Compound & Symmetry & Case & Theory & Remark & Formation energy E$_f$ of the defect with charge +2 for a Fermi level at the top of the valence band [eV] \\
\hline
Gd2W3O12 & Pbcn & interstitial O, in the growth that favours it most & ML-r2SCAN with HSE06 band edges & further charges may be stable & 1.21 \\
Tl$_2$SrTe$_4$ & No. 70 & manganese dopant on a thallium site, at the defect's most favorable μ limit & ML-r2SCAN+rVV10 with HSE06 band edges & further charges may be stable & 0.64 \\
Ti$_2$KN$_3$ & No. 36 & titanium on the nitrogen site, at the defect's most favorable μ limit & ML-r2SCAN with HSE06 band edges & further charges may be stable & 0.48 \\
MgSrTe2 & P3m1 & interstitial Te, in the growth that favours it most & ML-r2SCAN+rVV10 with HSE06 band edges & further charges may be stable & 0.68 \\
Cu2CdGeSe2S2 & Fmm2 & Ge vacancy, in the growth that favours it most & ML-r2SCAN with HSE06 band edges & further charges may be stable & 2.65 \\
LuTaO4 & C2/c & Ta on Lu's site, in the growth that favours it most & ML-r2SCAN with HSE06 band edges & further charges may be stable & -6.77 \\
Sr3ZnNb2O9 & P-3m1 & Nb vacancy, in the growth that favours it most & ML-r2SCAN with HSE06 band edges & further charges may be stable & 1.73 \\
CdBaSe$_2$ & No. 44 & selenium on the cadmium site, at the defect's most favorable μ limit & ML-r2SCAN+rVV10 with HSE06 band edges & further charges may be stable & 0.54 \\
LaBO$_3$ & No. 167 & vacancy on the boron sublattice, at the defect's most favorable μ limit & ML-r2SCAN with HSE06 band edges & further charges may be stable & 0.65 \\
InNaO$_2$ & No. 122 & oxygen on the indium site, at the defect's most favorable μ limit & ML-r2SCAN with HSE06 band edges & further charges may be stable & 2.54 \\
Ga$_2$SrSi$_2$O$_8$ feldspar & - & gallium on the silicon site, at the defect's most favorable μ limit & ML-r2SCAN with HSE06 band edges & further charges may be stable & 1.15 \\
AlZn$_2$AgTe$_4$ & No. 121 & vacancy on the tellurium sublattice, at the defect's most favorable μ limit & ML-r2SCAN+rVV10 with HSE06 band edges & further charges may be stable & 1.71 \\